orthorhombic Ca3Si3H2O5F10 [No. 63] was studied in ML-r²SCAN, where its widest phononic band gap equals 2379 1/cm. tetragonal KPmS2 [No. 82] was studied in ML-r2SCAN+rVV10, where its widest phononic band gap equals 14 1/cm. Within ML-r²SCAN, monoclinic Hf4Mo4N3 [No. 8] is found to have a widest phononic band gap of 141 1/cm. orthorhombic KSF5 [No. 62] was studied in ML-r²SCAN, where its widest phononic band gap equals 111 1/cm. Within ML-r²SCAN, Sr3Zr2SnN6 [C2/m] is found to have a widest phononic band gap of 0 1/cm. orthorhombic magnesium orthosilicate (Mg2SiO4) [No. 65] was studied in ML-r²SCAN, where its widest phononic band gap equals 2 1/cm. Within ML-r²SCAN, monoclinic SbO(NbO4) [No. 15] is found to have a widest phononic band gap of 36 1/cm. Within ML-r2SCAN+U, orthorhombic Mn2(BrPO3)F2 [No. 62] is found to have a widest phononic band gap of 266 1/cm. hexagonal lanthanum(III) chloride (LaCl3) [No. 176] was studied in ML-r2SCAN+rVV10, where its widest phononic band gap equals 0 1/cm. tetragonal Li3CoO2 [No. 136] was studied in ML-r²SCAN, where its widest phononic band gap equals 27 1/cm. Within ML-r²SCAN, rhombohedral BaRaYbPuO6 [No. 148] is found to have a widest phononic band gap of 70 1/cm. Within ML-r2SCAN+rVV10, cubic cesium bromide (CsBr) [No. 221] is found to have a widest phononic band gap of 4 1/cm. Within ML-r²SCAN, monoclinic praseodymium pentaphosphide (PrP5) [No. 11] is found to have a widest phononic band gap of 67 1/cm. ScO(NO3) [P21/c] was studied in ML-r²SCAN, where its widest phononic band gap equals 371 1/cm. Within ML-r2SCAN+U, Mg2CrO4 [I41/amd] is found to have a widest phononic band gap of 23 1/cm. Within ML-r2SCAN+rVV10, monoclinic Cs3NdAs2S8 [No. 15] is found to have a widest phononic band gap of 92 1/cm. Within ML-r2SCAN+U, rhombohedral gallium selenate (Ga2(SeO4)3) [No. 148] is found to have a widest phononic band gap of 315 1/cm. monoclinic SnTeSe4 [No. 12] was studied in ML-r2SCAN+rVV10, where its widest phononic band gap equals 0 1/cm. monoclinic C10H12N6O2 [No. 14] was studied in ML-r²SCAN, where its widest phononic band gap equals 1308 1/cm. Within ML-r²SCAN, triclinic potassium bichromate (K2Cr2O7) [No. 2] is found to have a widest phononic band gap of 299 1/cm. Within ML-r²SCAN, triclinic NaLi2Al6P3N12 [No. 1] is found to have a widest phononic band gap of 54 1/cm. Within ML-r²SCAN, tetragonal Sc4TiSi5 [No. 139] is found to have a widest phononic band gap of 5 1/cm. Within ML-r2SCAN+U, Zn6FeRhO9 [P63/mmc] is found to have a widest phononic band gap of 14 1/cm. triclinic TlNiF6 [No. 2] was studied in ML-r2SCAN+U, where its widest phononic band gap equals 34 1/cm.